Estimates, from a fitted model

For each compound: ML-estimated volume modulus [GPa]; ML-estimated atomic volume [Å³]; ML-estimated thermal conductivity κ [W/(m K)]
Ba₂La₂NiSe₂O₁₂ (R-3, No. 148) = 94 13.8 2.1
Sm₂MnPbO₆ = 135 13.3 1.4
MnCrNi₄ = 171 11.6 29
TlCoNiCr = 140 13.8 8
KMg₄Sb₁₂ = 31.8 30 2.5
SrY₁₀O₁₅ = 145 14.6 4.1
Ba(GeSn)₂ = 44.5 27 9
Hf₅Ga₁.₄Sn₁.₆ = 119 21 9
BaZnS2 = 52 24 1.4
IrSnF₆ = 23.2 14.2 2.7
Zn0.96Si0.04 = 75 15.1 67
CrCoRh = 207 12.4 28
DyHfLa₄ = 35.1 33 8
Fe2SO2 (P-3m1) = 90 13.0 4.8
La₀.₈₁Ba₀.₁₉Cr₂P₂ = 84 18.0 5.1
K₂Si₂Se₅ = 15.8 29 1.0